# A fitted model's guesses for known or invented materials (not simulated directly)

copper zinc silicide Cu7Zn4Si in P-1, triclinic; ML-DFT-r2SCAN; bulk elastic modulus 141 GPa